Surrogate-model predictions (not simulated directly):

[ML-DFT-HSE06] Nb3SeBr7 (P3m1), Se vacancy (remark: further charges may be stable): transition level ε(+/0) measured from the VBM = 0.5 eV
[ML-r2SCAN+rVV10] K4ZrS4 (P2_1/c, No. 14): estimated band-gap energy = 3.4 eV
[ML-DFT-r2SCAN] rock-salt AmN: Drude plasma energy ħΩ_p = 3.1 eV
[ML-r2SCAN+rVV10] a-GaAlYOxNy (Ga:Al:Y = 82:10:8, O:N = 84:16) (remark: a learned potential made the glass): Young's modulus of elasticity = 123 GPa
[ML-HSE06 with spin–orbit coupling] Hg0.5Cd0.5Se/In0.1875Al0.8125Sb on ZnTe(001) (remark: this method failed a lab check): barrier height for electrons going from Hg0.5Cd0.5Se to In0.1875Al0.8125Sb = 1.6 eV
[ML-DFT-r2SCAN] amorphous Sn70In22Zn8 oxide (remark: a learned potential made the glass): dielectric constant κ (static) = 15
[ML-r2SCAN+rVV10] cubic ZrN(100) grown on cubic SiGe(110) (remark: this method failed a lab check): interfacial work of separation = 1.8 J/m^2
[ML-r2SCAN+U] GaHf3O7 (P-1, No. 2): compression modulus = 178 GPa
[ML-HSE06 with spin–orbit coupling] GaAs/In0.25Al0.75P heterojunction (substrate: In0.48Ga0.52As(001)) (remark: this method failed a lab check): barrier height for electrons going from GaAs to In0.25Al0.75P = 0.2 eV
[ML-DFT-r2SCAN] Be8Si5Ge6N20 (Pn-3m, No. 224), germanium–nitrogen anti-site defect pair, charge: 0: defect formation energy E_form of a closely spaced antisite pair = 8.2 eV
[ML-DFT-r2SCAN] Au3Fe (Pmmm), (110) surface: O adsorption energy (r2SCAN) = 0.9 eV
[ML-DFT-r2SCAN] Y2PdZr5 (P-3m1): compression modulus = 78 GPa